Surrogate-model predictions for known or invented materials (not first-principles results)

1. SrAu₂S₂ (space group I4₁/amd, no. 141): ML-r2SCAN meta-GGA hole mass 0.72 m_e
2. Ca3MgNb2S9 (space group P21/c): ML-r2SCAN meta-GGA hole mass 1.53 m_e
3. SrMgSbBr (space group R3̄m, no. 166): ML-r2SCAN+rVV10 hole mass 0.98 m_e
4. CsNaGdCl₅ (space group C2/c, no. 15): ML-r2SCAN+rVV10 hole mass 6.8 m_e
5. SrCa₂ZnF₈ (space group P2/m, no. 10): ML-r2SCAN meta-GGA hole mass 7.1 m_e
6. Ta₂NbGaGe₂Pt₃ (space group F4̄3m, no. 216): ML-r2SCAN meta-GGA hole mass 0.99 m_e
7. Sr₆In₄Ga₂S₁₅ (space group Pbca, no. 61): ML-r2SCAN meta-GGA hole mass 4.7 m_e
8. SrSc2S4 (space group P21/m): ML-r2SCAN meta-GGA hole mass 0.70 m_e
9. GeEuI₄ (space group P2/m, no. 10): ML-r2SCAN+rVV10 hole mass 27.2 m_e
10. AcVO₄ (space group I4₁/amd, no. 141): ML-r2SCAN+rVV10 hole mass 3.3 m_e
11. C₁₉Cs₁₀ClNO₄ (space group Cc, no. 9): ML-r2SCAN+rVV10 hole mass 12.8 m_e
12. TlGa₂I₃ (space group P2₁/m, no. 11): ML-r2SCAN+rVV10 hole mass 0.55 m_e
13. Ba₂HfSe₄ (space group P2₁/m, no. 11): ML-r2SCAN+rVV10 hole mass 1.06 m_e
14. Li₃Zn₄AsS₈ (space group P4̄, no. 81): ML-r2SCAN meta-GGA hole mass 1.14 m_e
15. SrNbSbO6 (space group P-31c): ML-r2SCAN meta-GGA hole mass 5.3 m_e
16. NaSr₃SbO₆ (space group R3̄c, no. 167): ML-r2SCAN meta-GGA hole mass 4.1 m_e
17. K₂TiI₂H₄ (space group I4/mmm, no. 139): ML-r2SCAN+rVV10 hole mass 0.86 m_e
18. Na₆FeS₇ (space group P6₃mc, no. 186): ML-r2SCAN meta-GGA hole mass 4.3 m_e
19. PtTi₂O₆ (space group P2/m, no. 10): ML-r2SCAN meta-GGA hole mass 2.20 m_e
20. RbTaCl₆ (space group C2/c, no. 15): ML-r2SCAN+rVV10 hole mass 5.4 m_e
21. CaZnPF (space group P4/nmm): ML-r2SCAN meta-GGA hole mass 0.59 m_e
22. C₁₆H₁₂CdN₁₀O₆ (space group P1̄, no. 2): ML-r2SCAN+rVV10 hole mass 10.8 m_e
23. BaSrSiO4 (space group P21/m): ML-r2SCAN meta-GGA hole mass 3.9 m_e
24. Na3Ag(SCN)4 (space group P21/c): ML-r2SCAN meta-GGA hole mass 4.7 m_e